Values estimated by a neural network for real and hypothetical materials

ML-HSE06 + spin-orbit coupling predicts that In0.4375Al0.5625As/GaAs0.375Sb0.625 on GaAs(001) (remark: this method failed a lab check) has a CBM of the second layer relative to the first layer of 0.01 eV. ML-r2SCAN+rVV10 gives InGeTeSe glass (atomic ratio In:Ge:Te:Se = 21:27:31:21) (remark: a learned potential made the glass) a density (d) of 5.52 g/cm³. ML-r²SCAN predicts that stannous chlorofluoride (SnClF) (#8) has an electronic dielectric permittivity εel (r2SCAN meta-GGA) of 3.92. ML-r2SCAN with HSE06 band edges predicts that Zn/AlN (000-1) (remark: this method failed a lab check) has an electron Schottky barrier of 3.04 eV. ML-HSE06 gives Ta4Ni2AsSe12 (#65) an estimated band-gap energy of 0.00 eV. ML-r²SCAN gives Mg8RhSn2 (#71) an estimated band-gap energy of 0.00 eV. ML-r2SCAN with hybrid band edges predicts that amorphous Mg2Nb2O7 on In2AsP (remark: a learned potential made the glass; this method failed a lab check) has a CBM of the insulator relative to the semiconductor of 2.17 eV. ML-r2SCAN+rVV10 predicts that bilayer BiTe2O5(OH) (remark: this method failed a lab check) has a W_sep of 0.411 J/m^2.